Estimates, from a fitted model

ML-estimated band gap [electronvolts]
strontium orthogermanate: 5.08
ZnBAs2: 1.35
EuV2InO8: 2.99
GeSO: 3.98
AgAl0.86In0.14Te2: 2.01
BiI0.4Br0.6: 0.17
Cd2AlAgS1.6O2.4: 2.02
Rb1.96Cs0.04CoS2: 2.26